Sc11Pt4Ba9 (Cmmm) by ML-DFT-r2SCAN -> resistivity times mean free path along best axis 29 ×10⁻¹⁶ Ω m²
BaRh2Al9 (P6/mmm) by ML-DFT-r2SCAN -> resistivity times mean free path along best axis 28 ×10⁻¹⁶ Ω m²
ReNb2Sb (Cmcm) by ML-DFT-r2SCAN -> resistivity times mean free path along best axis 14 ×10⁻¹⁶ Ω m²
Ni7Pd16Pt12Rh (P-1) by ML-DFT-r2SCAN -> resistivity times mean free path along best axis 9 ×10⁻¹⁶ Ω m²
Y5HfPt6 (Immm) by ML-DFT-r2SCAN -> resistivity times mean free path along best axis 10 ×10⁻¹⁶ Ω m²
Ca2Sr3Zn7 (P-62m) by ML-DFT-r2SCAN -> resistivity times mean free path along best axis 13 ×10⁻¹⁶ Ω m²
YCoCuSi2 (I-4m2) by ML-DFT-r2SCAN -> resistivity times mean free path along best axis 12 ×10⁻¹⁶ Ω m²
V2Ga2Sn12Ru3Rh3 (Pm) by ML-DFT-r2SCAN -> resistivity times mean free path along best axis 29 ×10⁻¹⁶ Ω m²
HfMn3Ga2Ge2 (P3m1) by ML-DFT-r2SCAN -> resistivity times mean free path along best axis 20 ×10⁻¹⁶ Ω m²
YTaCuAu (Pmmm) by ML-DFT-r2SCAN -> resistivity times mean free path along best axis 10 ×10⁻¹⁶ Ω m²
Zn14NiAlF16 (P4/mmm) by ML-r2SCAN+U -> resistivity times mean free path along best axis 25 ×10⁻¹⁶ Ω m²
ScVCoGe2Mo (R-3m) by ML-DFT-r2SCAN -> resistivity times mean free path along best axis 19 ×10⁻¹⁶ Ω m²
BaScSi2Ge (Imm2) by ML-DFT-r2SCAN -> resistivity times mean free path along best axis 19 ×10⁻¹⁶ Ω m²
PtAu3Sn4 (P63mc) by ML-DFT-r2SCAN -> resistivity times mean free path along best axis 13 ×10⁻¹⁶ Ω m²
LaTaNb5Ge3AuC2 (P-6m2) by ML-DFT-r2SCAN -> resistivity times mean free path along best axis 20 ×10⁻¹⁶ Ω m²
ZnPd4Pt5 (P4/mmm) by ML-DFT-r2SCAN -> resistivity times mean free path along best axis 5.2 ×10⁻¹⁶ Ω m²
YAuGa3 (I4mm) by ML-DFT-r2SCAN -> resistivity times mean free path along best axis 19 ×10⁻¹⁶ Ω m²
Zr5Cr (Amm2) by ML-DFT-r2SCAN -> resistivity times mean free path along best axis 15 ×10⁻¹⁶ Ω m²
MnIrBi4 (P2/m) by ML-r2SCAN+rVV10 -> resistivity times mean free path along best axis 18 ×10⁻¹⁶ Ω m²
ordered TbSb0.75As0.25 (Cmmm) by ML-r2SCAN+rVV10 -> resistivity times mean free path along best axis 73 ×10⁻¹⁶ Ω m²
BaRuIrGe2 (I-4m2) by ML-DFT-r2SCAN -> resistivity times mean free path along best axis 15 ×10⁻¹⁶ Ω m²
Te2S3 (R-3) by ML-DFT-r2SCAN -> resistivity times mean free path along best axis 96 ×10⁻¹⁶ Ω m²
Hf2Ir3ZnGe4 (P-4m2) by ML-DFT-r2SCAN -> resistivity times mean free path along best axis 14 ×10⁻¹⁶ Ω m²
SrCu2Zn (R-3m) by ML-DFT-r2SCAN -> resistivity times mean free path along best axis 9 ×10⁻¹⁶ Ω m²